These calculated values have been blurred a little, so none is exact.

Based on approximate DFT (r2SCAN), the 3D migration barrier for interstitial Pd diffusion in rhombohedral lanthanum aluminum oxide (R-3c, 2+ charge state) is estimated at 2.88 eV.
We consider Ga on As's site next to N on As's site in zinc-blende GaAs (F-43m), for which the approximate DFT (r2SCAN) complex binding energy (Ga(As)^+ + N(As)^0 → (Ga(As)-N(As))^+, isolated defects minus complex) is about 0.28 eV.
Note on interstitial Sn diffusion in zinc-blende boron nitride (F-43m, 2+ charge state): 3D migration barrier with approximate DFT (r2SCAN) is 6.59 eV.
With the approximate hybrid DFT (HSE06) functional, the complex binding energy (neutral pair from neutral constituents, isolated defects minus complex) for a substitutional F impurity at the O site adjacent to an O-site vacancy in monoclinic zirconium oxide (P21/c) works out to 0.60 eV.
In this work, the metastable (3+/2+) thermodynamic transition level below the conduction band edge for substitutional Bi adjacent to substitutional Te in diamond cubic elemental silicon at the approximate hybrid DFT (HSE06) level is 1.08 eV.
Approximate DFT (r2SCAN) predicts the E_rel (lowest found at r = 4.17 Å, q = +2, zero at the nearest pair) for a substitutional Si impurity at the Al site adjacent to a substitutional Si impurity at the Al site in θ-aluminium oxide (C2/m) to be about 0.05 eV.
With exchange and correlation described by approximate r2SCAN+rVV10 with HSE06 band edges, the VBM of SiSe2 relative to BaTiO3 for Ibam SiSe2(010) on R3m BaTiO3(11-20) is about 0.75 eV.
When a vertical BiTeI/MoxW1−xS2 (x = 0.75) heterostructure of monolayers (remark: this method failed a lab check: barrier for holes) is treated with approximate r2SCAN+rVV10 with HSE06 band edges, the VBM of Mo0.75W0.25S2 relative to BiTeI is -0.10 eV.
Entry for iron substituted for gallium or indium at the interface between In0.5Ga0.5P and the GaAs(001) substrate (incorporated dose: 1.56x10^14 at/cm2): approximate DFT (r2SCAN) change in the band offsets of In0.5Ga0.5P relative to GaAs = about 0.03 eV.
The approximate r2SCAN+rVV10 with HSE06 band edges CBM of HgI2 relative to GaS for HgI2 on GaS is -0.54 eV.
When Ti on Ga2AsSb(001) (remark: this method failed a lab check: a barrier's change between two contacts on one III–V crystal; this method failed a lab check: a barrier's change between two nitrides or other such compounds on Si or Ge) is treated with approximate r2SCAN with HSE06 band edges, the hole barrier height is 0.1 eV.
The approximate hybrid DFT (HSE06) functional places the E_seg (from bulk Si) for an interstitial Cu atom at the Si0.5Ge0.5-on-Si(111) interface (incorporated dose: 1.95x10^14 at/cm2) (remark: another sort of site lies lower; the alloy is an ordered stand-in) at 0.0 eV.
Next is a substitutional Mg impurity at the Hf site adjacent to a substitutional Sc impurity at the Hf site in monoclinic hafnium dioxide (P21/c), where approximate DFT (r2SCAN) puts the (0/-) thermodynamic transition level above the valence band edge at about 1.0 eV.
This section concerns interstitial Cr diffusion in hexagonal boron nitride (P63/mmc, 1+ charge state, unpaired electrons: 5), whose ΔE_m for migration in the (0 0 1) plane in approximate DFT (r2SCAN) is about 0.23 eV.
According to approximate PBE0, the complex binding energy (W(In)^3+ + O(i)^2- → (W(In)-O(i))^+, isolated defects minus complex) for a substitutional W impurity at the In site adjacent to the O self-interstitial in bixbyite indium sesquioxide equals about 2.79 eV.
